| Formula | Symmetry | Case | Functional | Remark | Result |
|---|---|---|---|---|---|
| non-crystalline NbSbSe (atomic ratio Nb:Sb:Se = 73:13:14) | - | - | ML-r2SCAN+rVV10 | a learned potential made the glass | formation energy -0.24 eV per atom |
| orthorhombic MoB (molybdenum boride) | Cmcm | (111) surface plane | an ML model of the study of adsorption in HSE06+D4 (starting from r2SCAN's structures) | - | energy of adsorption of nitrogen from D4-corrected HSE06 -1.16 eV |